Learned estimates of DFT results for real and hypothetical materials (not calculations).

crystalline HfNbN2 on top of amorphous ZrO2 by ML-DFT (r2SCAN) (remark: a learned potential made the glass; this method failed a lab check) -> effective workfunction Φ_eff 3.82 eV
rhombohedral Cu2MgAs2S6 (R3) by ML-HSE06+D3 -> estimated electronic band gap 2.08 eV
orthorhombic Sr2Ca4Ti4Sn3O20 (Pma2) by ML-DFT (r2SCAN) -> static relative permittivity 59.9
RhSn on Ge(001) by ML-r2SCAN with HSE06 band edges (remark: this method failed a lab check) -> barrier height ΦBn 0.64 eV
amorphous W52Ge28N20 oxide by ML-DFT (r2SCAN) (remark: a learned potential made the glass) -> zero-frequency dielectric constant 9.1
amorphous Si0.73P0.14Ca0.13OxNy (N/(N+O) = 0.14) by ML-r2SCAN+rVV10 (remark: a learned potential made the glass) -> density (d) 2.51 g/cm3
CaAgSb (Pnma), C on Sb's site, in the growth that favours it most by ML-r2SCAN with HSE06 band edges (remark: further charges may be stable) -> defect formation energy with EF halfway between the VBM and CBM 3.22 eV
tetragonal SrMn2Ga2B (strontium manganese gallium boride) (P4/mmm) by ML-DFT (r2SCAN) -> estimated electronic band gap 0.00 eV
orthorhombic BaPdSnSb (barium palladium tin antimonide) (Cmcm) by ML-r2SCAN+rVV10 -> B0 63 GPa
monoclinic Ag6ClF5 (C2/m) by ML-DFT (r2SCAN) -> mh 1.73 m₀
WS2 monolayer contacted by ZrSiS by ML-r2SCAN+rVV10 with HSE06 band edges (remark: this method failed a lab check) -> barrier height ΦBn 1.09 eV
rhombohedral Cd4SeS3 (R3m), bromine on the selenium site (Br(Se)) by ML-hybrid DFT (HSE06) (remark: further charges may be stable) -> (0/+) defect level above the top of the valence band 1.71 eV
CaCdFeAlO5 (P212121) by ML-hybrid DFT (HSE06) (remark: without LO-TO splitting) -> highest optical phonon frequency at Γ 803 cm⁻¹
hexagonal NaGaSiO4 (P6_3), neutral oxygen vacancy defect (Vac(O)), O-rich regime by ML-DFT (r2SCAN) -> formation enthalpy 4.88 eV
orthorhombic CsAsS2 (Pbca), cesium interstitial (Cs(i)), defect formation energy minimized over growth conditions by ML-r2SCAN+rVV10 with HSE06 band edges (remark: further charges may be stable) -> defect formation energy with EF halfway between the VBM and CBM 2.55 eV
Ru on top of amorphous SiO2 by ML-DFT (r2SCAN) (remark: a learned potential made the glass; this method failed a lab check) -> effective workfunction Φ_eff 4.39 eV
hexagonal Ag2Th3S7 (silver thorium sulfide) (P6_3), neutral sulfur vacancy defect (Vac(S)), S-rich regime by ML-DFT (r2SCAN) -> formation enthalpy 2.76 eV
Hf3N4 (Pnma), C on N's site by ML-hybrid DFT (HSE06) (remark: further charges may be stable) -> (0/+) defect level above the top of the valence band 0.46 eV
amorphous Si0.69Ge0.31O2 by ML-r2SCAN with HSE06's shift (remark: a learned potential made the glass; this method failed a lab check) -> estimated Tauc gap energy ET 5.93 eV
C16H12CoTa2O6 (P2) by ML-hybrid DFT (HSE06) -> estimated electronic band gap 3.00 eV
Ca2HgAs2 (Ibam) by ML-r2SCAN+rVV10 -> lattice contribution to the thermal conductivity at room temperature (directional average, single isotope per element, r2SCAN + BTE) 1.17 W m⁻¹ K⁻¹
monoclinic H10B2N2 (Pc) by ML-DFT (r2SCAN) -> mh 3.4 m₀
triclinic Ba10CuZn4W5O30 (P-1) by ML-r2SCAN+U -> rigidity modulus 58 GPa
orthorhombic Ag-Ga compound AgGa (Pmmn) by ML-DFT (r2SCAN) -> average linear thermal expansion coefficient at room temperature 23.2 ×10⁻⁶ K⁻¹